Estimated by a model fitted to DFT

bixbyite Y2O3, Cu substituting for Y paired with O in place of one Y atom by ML-predicted HSE06 -> binding energy with pair and constituents neutral 2.44 eV
β-Si3N4 (space group P63/m), Si on N's site next to Sn on Si's site by ML-predicted HSE06 -> energy gain upon Si_N(+2) + Sn_Si(0) → Si_N–Sn_Si(+2) 2 eV
fluorite CaF2, Se in place of one F atom next to an extra, interstitial N atom by ML-predicted HSE06 -> complex binding energy with E_F at mid-gap 1.06 eV
bulk hexagonal BN, Sn substituting for B adjacent to one Sb atom in place of a host B atom by surrogate HSE06 -> binding energy (positive if they attract) (Sb_B(0) + Sn_B(0) → Sb_B–Sn_B(0)) 0.55 eV
wurtzite BeO (space group P63mc), N substituting for O next to S replacing an O atom by ML-HSE06 -> binding energy (attraction positive) for N_O(0) + S_O(+1) → N_O–S_O(+1) 1.48 eV
monoclinic Ga2O3, Hf replacing a Ga atom paired with substitutional P on the Ga sublattice by ML-predicted HSE06 -> binding energy (attraction positive) for Hf_Ga(+1) + P_Ga(0) → Hf_Ga–P_Ga(+1) 0.36 eV
cubic diamond (C), single O interstitial as a nearest neighbour of one Al atom in place of a host C atom by ML-estimated HSE06 -> association energy for Al_C(-1) + O_i(0) → Al_C–O_i(-1) 0.91 eV
wurtzite AlN (space group P63mc), C on N's site next to interstitial Cl by ML-HSE06 -> binding energy (positive if they attract) (C_N(+3) + Cl_i(+1) → C_N–Cl_i(+4)) 1.13 eV
HfO2 (space group Pca21), In on Hf's site next to Lu on Hf's site by surrogate HSE06 -> charge-conserving binding energy for In_Hf(+1) + Lu_Hf(+1) → In_Hf–Lu_Hf(+2) 0.69 eV
α-Al2O3, nearest-neighbor pair of Ti in place of one Al atom and substitutional Fe on the Al sublattice by surrogate HSE06 -> energy released by the reaction Fe_Al(+1) + Ti_Al(+1) → Fe_Al–Ti_Al(+2) -0.31 eV
zircon-type HfSiO4, single Zr atom replacing Si paired with F occupying one O site at nearest-neighbour distance by ML-HSE06 -> pair binding energy at total charge -1 0.74 eV
α-GaN, Hf replacing a Ga atom paired with Sc substituting for Ga by estimated HSE06 -> stabilization energy of the pair in Hf_Ga(+1) + Sc_Ga(0) → Hf_Ga–Sc_Ga(+1) 0.1 eV
bulk 2H-MoS2, interstitial Cr next to interstitial Li by ML-predicted HSE06 -> binding energy of the pair in charge state +2 -0.27 eV
germanium, silicon replacing a germanium atom paired with a chlorine interstitial by ML-HSE06 -> binding energy (positive if they attract) (Si_Ge(0) + Cl_i(0) → Si_Ge–Cl_i(0)) 0.22 eV
alpha-quartz SiO2, C_O-Li_i pair by surrogate HSE06 -> pair binding energy (C_O(+2) + Li_i(+1) → C_O–Li_i(+3)) -1.64 eV
zinc-blende InP (space group F-43m), nearest-neighbor pair of a vacant indium site and an Ag_In substitution by ML-estimated HSE06 -> energy released by the reaction Ag_In(0) + v_In(0) → Ag_In–v_In(0) 1.15 eV